{"formula": "F2O3WZn", "sg": "Cmcm", "case": "Cl_O defect", "xc": "ML-HSE06 hybrid DFT", "remark": "further charges may be stable", "(0/+1) donor level above the valence band [eV]": 3.84}
{"formula": "PtGa2 contact to AlN(10-10)", "xc": "ML-r²SCAN with HSE06 band edges", "remark": "this method failed a lab check", "n-type barrier height [eV]": 2.97}
{"formula": "(001) ordered K0.5Na0.5Li3SiO4 surface", "sg": "C2/m", "xc": "ML-r2SCAN meta-GGA", "surface energy γ [J m⁻²]": 0.72}
{"formula": "amorphous Zr89La8Ge3 oxide", "xc": "ML-r2SCAN meta-GGA", "remark": "a learned potential made the glass", "static dielectric constant ε0": 23.7}
{"formula": "orthorhombic Ca2SnO4(010)/cubic BeSe(110)", "xc": "ML-r²SCAN+rVV10 with HSE06 band edges", "barrier height for holes going from Ca2SnO4 to BeSe [eV]": -2.36}
{"formula": "Li2SiTe3", "sg": "Cmc21", "xc": "ML-r²SCAN+rVV10", "estimated band gap Eg [eV]": 1.70}
{"formula": "Ag0.5K0.5TaO3/NaNbO3 on PrScO3(001)", "xc": "an ML model of a dielectric-dependent hybrid + SOC", "remark": "this method failed a lab check", "barrier height for holes going from K0.5Ag0.5TaO3 to NaNbO3 [eV]": 0.02}
{"formula": "SrIn2S4", "sg": "Fddd", "case": "Sn on In's site, in the growth that favours it most", "xc": "ML-r²SCAN+rVV10 with HSE06 band edges", "remark": "further charges may be stable", "formation energy ΔEf with the Fermi level at the center of the bandgap [eV]": 0.11}
{"formula": "Ge0.34375Si0.65625/Ge0.875Si0.125 on Si0.78125Ge0.21875(001)", "xc": "ML-HSE06 + SOC", "remark": "this method failed a lab check", "barrier height for holes going from Si0.65625Ge0.34375 to Si0.125Ge0.875 [eV]": -0.57}
{"formula": "Na4Sc3PuS8", "sg": "R-3m", "case": "Sc and Na on each other's sites, charge: 0", "xc": "ML-r²SCAN+rVV10", "defect formation energy E_form of a closely spaced antisite pair [eV]": 0.74}
{"formula": "KMo2Nb3O14", "sg": "R-3m", "xc": "ML-r2SCAN meta-GGA", "electronic contribution to the dielectric constant from r2SCAN": 4.26}
{"formula": "(211) Cl5MgTl3 surface", "sg": "I4/mcm", "xc": "ML-r²SCAN+rVV10", "surface energy γ [J m⁻²]": 0.27}
{"formula": "β-Al1.5In0.25Ga0.25O3/β-AlGaO3 on β-In0.25Ga1.75O3(−201)", "xc": "an ML model of a dielectric-dependent hybrid + SOC", "remark": "this method failed a lab check", "barrier height for electrons going from β-Al1.5In0.25Ga0.25O3 to β-AlGaO3 [eV]": -0.21}
{"formula": "Ba3F16Mg4Ra", "sg": "Cm", "xc": "ML-HSE06 hybrid DFT", "clamped-ion dielectric permittivity ε(∞)": 2.19}
{"formula": "(La,Ca)Ox-inserted amorphous SiO2/HfO2 (inserted cations: 50% La, 50% Ca)", "xc": "ML-r2SCAN meta-GGA", "remark": "a learned potential made the glass; this method failed a lab check; the HfO2 is largely crystalline", "threshold voltage shift [V]": -0.800}
{"formula": "GaSb0.9375As0.0625/InAs0.1875P0.5Sb0.3125 on In0.25Ga0.75Sb(001)", "xc": "ML-HSE06 + SOC", "remark": "this method failed a lab check", "barrier height for electrons going from GaAs0.0625Sb0.9375 to InAs0.1875P0.5Sb0.3125 [eV]": -0.36}
{"formula": "InLi6N3", "sg": "Cc", "case": "Li_In + In_Li antisite pair, charge: 0", "xc": "ML-r2SCAN meta-GGA", "defect formation energy E_form of a closely spaced antisite pair [eV]": 0.88}
{"formula": "ordered KFeSn0.125Si1.875O6", "sg": "P1", "xc": "ML-r²SCAN+U", "shear modulus G [GPa]": 24.1}
{"formula": "(123) AgAl5Mg6 surface", "sg": "Immm", "xc": "ML-r2SCAN meta-GGA", "electron work function [eV]": 3.89}
{"formula": "YNi5 contact to GaAs(110)", "xc": "ML-r2SCAN meta-GGA", "interface energy per unit area [J m⁻²]": 0.14}
{"formula": "amorphous B49Mg45Pb6 oxynitride with 50% N", "xc": "ML-r²SCAN with HSE06's shift", "remark": "a learned potential made the glass; this method failed a lab check", "estimated Tauc optical gap [eV]": 3.99}
{"formula": "(010) Ba2MnO3 surface", "sg": "C2/c", "case": "from the bulk band edges", "xc": "ML-HSE06 hybrid DFT", "ionization energy [eV]": 2.91}
{"formula": "amorphous Si56Mg44 oxynitride with 5% N", "xc": "ML-r2SCAN meta-GGA", "remark": "a learned potential made the glass", "form. energy [eV/atom]": -2.82}
{"formula": "O5Ra6", "sg": "P4/mmm", "xc": "ML-optB86b-vdW", "estimated band gap Eg [eV]": 0.00}